Estimates for ideal, clean interfaces

Task: estimate the estimated r²SCAN+rVV10 result for bcc Nb(110) deposited on cubic ZnSe(111)B (remark: this method failed a lab check: work of separation).
Answer: interfacial work of separation 2.36 J m⁻²

Q: What does estimated r²SCAN+rVV10 give for the interface between Ce(001) and N-terminated Ti3AlN(001) (remark: this method has passed no lab check, and failed one on pairs that react)?
A: The interfacial work of separation is 2.32 J m⁻².

Q: What does estimated r²SCAN+rVV10 give for I4/mcm Ba3TiS5(001) on I4/mcm RbN3(001)?
A: The interfacial work of separation is 0.72 J m⁻².

Task: estimate the estimated r²SCAN+rVV10 result for orthorhombic RuP2(101) deposited on cubic CaSe(100).
Answer: interfacial work of separation 0.89 J m⁻²